Approximate values from a learned model for possibly hypothetical materials:

With ML-r2SCAN+rVV10, we obtain for 1L bismuth telluride contacted by zinc(0001) a work of adhesion W_adh for rigid separation of 0.45 J m⁻².
With ML-r2SCAN+rVV10, we obtain for 1L WSi2N4 contacted by tantalum nitride (110) a work of adhesion W_adh for rigid separation of 1.11 J m⁻².
With ML-r2SCAN+rVV10, we obtain for 1L titanium trisulfide contacted by zinc(0001) a work of adhesion W_adh for rigid separation of 0.50 J m⁻².
With ML-r2SCAN+rVV10, we obtain for 1L zirconium nitride chloride contacted by indium(001) a work of adhesion W_adh for rigid separation of 0.29 J m⁻².
With ML-r2SCAN+rVV10, we obtain for 1L bismuth telluride contacted by Td-WTe2 a work of adhesion W_adh for rigid separation of 0.25 J m⁻².
Calculations on 1L lead iodide contacted by nickel(100) with ML-r2SCAN+rVV10 yield a work of adhesion W_adh for rigid separation of 1.82 J m⁻².
Calculations on 1L tin monosulfide contacted by iridium oxide (110) with ML-r2SCAN+rVV10 yield a work of adhesion W_adh for rigid separation of 2.58 J m⁻².
Calculations on 1L h-BN contacted by thallium(0001) with ML-r2SCAN+rVV10 yield a work of adhesion W_adh for rigid separation of 0.28 J m⁻².